# Output of a DFT surrogate for possibly hypothetical materials (not calculations)

With ML-DFT-PBEsol, we obtain for the Sr2In3N2 (112) surface (I4/mmm) a work function of 3.2 eV.
Calculations on FrMn4Bi3 (R-3c) with ML-r2SCAN+rVV10 yield a shear modulus of 13 GPa.
With ML-r2SCAN+rVV10, we obtain for PbHfO4 (Cmmm) a shear modulus of 80 GPa.
Calculations on a BaTiO3/NaTa0.25Sb0.75O3 heterostructure, strained to SrSnO3 (001) with an ML model of a dielectric-dependent hybrid + SOC (remark: this method failed a lab check) yield an electron barrier from the first layer into the second of -0.3 eV.
With ML-DFT-r2SCAN, we obtain for Si4P13Ir13 (Pmn21) a formation energy of -0.6 eV/atom.
Calculations on Mo2C(101)/CuGaS2(110) with ML-r2SCAN+rVV10 (remark: this method failed a lab check) yield a work of separation of 2.4 J/m².
Calculations on the CrAgP2S6 homobilayer with ML-r2SCAN+rVV10 (remark: this method failed a lab check) yield a work of separation of 0.25 J/m².
Calculations on PaClO6 (R-3) with ML-DFT-r2SCAN yield a hole mass of 3 m_e.
With ML-r2SCAN+rVV10 with HSE06 band edges, we obtain for a Se-site vacancy in Cu2CdGeS2Se2 (Fmm2) (in the growth that favours it most) (remark: further charges may be stable) a formation energy with Fermi level in mid gap of 1.5 eV.
Calculations on CaZn2O2I2 (C2/m) with ML-DFT-r2SCAN yield a bulk modulus of 28 GPa.
Calculations on amorphous As62Ge9Sn29 with ML-r2SCAN+rVV10 (remark: a learned potential made the glass) yield a Young's modulus of 43 GPa.
Calculations on BaCaMnCu2Pt2O8 (I4/mmm) with ML-r2SCAN+U yield a bulk modulus of 151 GPa.
With an ML model of the study of adsorption in HSE06+D4 (starting from r2SCAN's structures), we obtain for the Pd3CoTe8 (011) surface (Pmma) an adsorption energy of F by HSE06+D4 of 0.4 eV.
Calculations on a neutral N-site vacancy in CmBN2 (R-3c) (N-rich) with ML-DFT-r2SCAN yield a formation energy of 4.4 eV.
Calculations on S on O's site in C10H20N2O2 (P-1) with ML-r2SCAN with HSE06 band edges (remark: further charges may be stable) yield a transition level above valence band (+1/0) of 0.8 eV.
Calculations on In vacancy diffusion in YSc4In5 (P4/mmm) (path: the easiest) with ML-r2SCAN on a learned potential's paths yield a migration barrier of 0.8 eV.
With ML-DFT-r2SCAN, we obtain for the Cu2CdWSeS3 (010) surface (Cm) (from the bulk band edges) an ionization potential of 5.2 eV.
Calculations on S hopping between interstitial positions in Mn2S (P63/mmc) (path: the easiest) with ML-r2SCAN on a learned potential's paths yield a migration barrier of 0.8 eV.
With ML-DFT-HSE06, we obtain for Cu2PmO4 (C2/c) an electronic permittivity of 6.0.
With ML-r2SCAN with HSE06 band edges, we obtain for an O-site vacancy in Cu2ScInO4 (P-3m1) (remark: further charges may be stable) a transition level above valence band (+1/0) of 0.7 eV.
With ML-r2SCAN+rVV10, we obtain for the AuI3 homobilayer (remark: this method failed a lab check) a work of separation of 0.25 J/m².
With ML-r2SCAN+rVV10 with HSE06 band edges, we obtain for the Pb(111)/rutile-type TiO2(101) interface an electron barrier of 0.4 eV.
Calculations on Bi2CdO (P4/nmm) with ML-DFT-r2SCAN yield a shear modulus of 13 GPa.
With ML-DFT-r2SCAN, we obtain for crystalline Zr3Ti on amorphous ZrO2 (remark: a learned potential made the glass; this method failed a lab check) an effective work function of 3.6 eV.
With ML-DFT-r2SCAN, we obtain for a-Se72S24In4 (remark: a learned potential made the glass) a static dielectric constant of 8.
With ML-r2SCAN+rVV10 with HSE06 band edges, we obtain for a Ti(0001) contact to monolayer InSe (remark: this method failed a lab check) an electron barrier of 1.0 eV.
With ML-r2SCAN on a learned potential's paths, we obtain for Si hopping between interstitial positions in Na2Ga2SiS6 (Fdd2) (ion charge: 1, path: the easiest) a migration barrier of 0.7 eV.
With ML-DFT-r2SCAN, we obtain for the Cu3Cd–Al2O3 interface (remark: a learned potential made the glass) a unrelaxed work of separation of 0.7 J/m².
With ML-DFT-r2SCAN, we obtain for CaMg2B14C6N8 (P-3) an electron effective mass of 0.6 m_e.
With ML-r2SCAN+rVV10, we obtain for a-MgO-SiO2-La2O3 (43.6 mol% SiO2 and 6.4 mol% La2O3, balance MgO) (remark: a learned potential made the glass) a density of 3.4 g/cm³.
Calculations on the cubic hafnium pyrovanadate (111) surface (Pa-3) with an ML model of the study of adsorption in HSE06+D4 (starting from r2SCAN's structures) yield an adsorption energy of H by HSE06+D4 of -0.7 eV.
Calculations on Li substituting for Sr in Sr3GaN3 (P63/m) with ML-DD-RSH-CAM (remark: further charges may be stable) yield a transition level above valence band (0/-1) of 0.9 eV.